Estimated by a model fitted to DFT

formula  functional  remark  work of separation [J/m^2]
Nb2AlC(10-10) (P63/mmc)/BaS(100) (Fm-3m)  ML-predicted r2SCAN+rVV10  this method failed a lab check: work of separation  0.96
ZrPtGe(001) (Pnma)/PtTe2(0001) (P-3m1)  ML-predicted r2SCAN+rVV10  -  1.41
Lu(10-10) (P63/mmc)/Na2PtO2(011) (Immm)  ML-predicted r2SCAN+rVV10  this method failed a lab check: work of separation  1.4
NdGa2(10-12) (P6/mmm)/NaCl(100) (Fm-3m)  ML-predicted r2SCAN+rVV10  this method failed a lab check: work of separation  0.53